Surrogate-model predictions for materials that may not exist:

Nb2MoN6 [Pmm2, #25] was studied in ML-r2SCAN+U and PBEsol+U, where its highest polar longitudinal frequency equals 1053 cm-1. UC5O6N2H2 [C2/c, #15] was studied in ML-r2SCAN+rVV10 and r2SCAN, where its highest polar longitudinal frequency equals 3621 cm-1. SnNi(SeO3)2 [Cmc21, #36] was studied in ML-r2SCAN+U and HSE06, where its highest polar longitudinal frequency equals 828 cm-1. Sr6MgBi2O12 [C2/m, #12] was studied in ML-r2SCAN and HSE06, where its highest polar longitudinal frequency equals 678 cm-1. SrMn3Fe10F30 [Cm, #8] was studied in ML-PBEsol+U, where its highest polar longitudinal frequency equals 556 cm-1. InGaTeSeS [C2/m, #12] was studied in ML-r2SCAN+rVV10 and r2SCAN, where its highest polar longitudinal frequency equals 377 cm-1. Within ML-r2SCAN meta-GGA, Zr3MoN6 [Cmc21, #36] is found to have a highest polar longitudinal frequency of 891 cm-1. Within ML-r2SCAN+rVV10 and r2SCAN, Ag2HgGeTeS3 [P-1, #2] is found to have a highest polar longitudinal frequency of 399 cm-1. Sr6MgZr(BO3)6 [R-3, #148] was studied in ML-r2SCAN meta-GGA, where its highest polar longitudinal frequency equals 1364 cm-1. Within ML-r2SCAN meta-GGA, K3Sr2SbO6 [C2/m, #12] is found to have a highest polar longitudinal frequency of 560 cm-1. Within ML-r2SCAN+rVV10 and r2SCAN, BaAuAsS4 [Pnma, #62] is found to have a highest polar longitudinal frequency of 440 cm-1. Within ML-r2SCAN+U and HSE06, Sr2CrTaO6 [I4/m] is found to have a highest polar longitudinal frequency of 799 cm-1. NbOBr3 (niobium oxytribromide) [P-421m, #113] was studied in ML-r2SCAN and r2SCAN+rVV10, where its highest polar longitudinal frequency equals 795 cm-1. Within ML-r2SCAN meta-GGA, CaYO3 [R3, #146] is found to have a highest polar longitudinal frequency of 649 cm-1. Al3BH4O8 [Pmn21, #31] was studied in ML-r2SCAN meta-GGA, where its highest polar longitudinal frequency equals 3548 cm-1. YPt4AuF14 [P42/mnm, #136] was studied in ML-r2SCAN+rVV10 and r2SCAN, where its highest polar longitudinal frequency equals 597 cm-1. Within ML-r2SCAN+rVV10 and r2SCAN, B6AsP5 [P3m1, #156] is found to have a highest polar longitudinal frequency of 829 cm-1. Within ML-r2SCAN meta-GGA, LiSrAsO4 [Pna21] is found to have a highest polar longitudinal frequency of 900 cm-1. Within ML-r2SCAN and r2SCAN+rVV10, Ba2TeF2 [I4/mmm] is found to have a highest polar longitudinal frequency of 327 cm-1. SrRh(AsO4)2 [C2/m] was studied in ML-r2SCAN+U and HSE06, where its highest polar longitudinal frequency equals 932 cm-1. Within ML-r2SCAN meta-GGA, TiSn2CO8 [P-6, #174] is found to have a highest polar longitudinal frequency of 1500 cm-1. B2AgCuO2Se2 [P-4m2, #115] was studied in ML-r2SCAN meta-GGA, where its highest polar longitudinal frequency equals 1200 cm-1. Within ML-r2SCAN meta-GGA, LuY2Ga3O9 [P63cm, #185] is found to have a highest polar longitudinal frequency of 721 cm-1. Within ML-r2SCAN+U and HSE06, Zn2(AsO4)Cl [P21/m, #11] is found to have a highest polar longitudinal frequency of 944 cm-1. Within ML-r2SCAN meta-GGA, Cs2Hf2GeO8 [Pbca, #61] is found to have a highest polar longitudinal frequency of 924 cm-1. Within ML-r2SCAN meta-GGA, Pb3W2O9 [R-3m, #166] is found to have a highest polar longitudinal frequency of 869 cm-1. Within ML-r2SCAN+rVV10 and r2SCAN, Sr6H6Ag2O6 [C2/m, #12] is found to have a highest polar longitudinal frequency of 2563 cm-1. SbCsSe3 [Pnma] was studied in ML-r2SCAN+rVV10 and r2SCAN, where its highest polar longitudinal frequency equals 256 cm-1. FeC2S2 [P-1, #2] was studied in ML-r2SCAN+rVV10 and PBEsol+U, where its highest polar longitudinal frequency equals 1602 cm-1. Within ML-r2SCAN meta-GGA, Pr2SeSO8F2 [C2/m, #12] is found to have a highest polar longitudinal frequency of 1194 cm-1. AgSc5S8 [F-43m, #216] was studied in ML-r2SCAN meta-GGA, where its highest polar longitudinal frequency equals 398 cm-1. ZrU2Ag4O14 [R3m, #160] was studied in ML-r2SCAN+rVV10 and r2SCAN, where its highest polar longitudinal frequency equals 832 cm-1.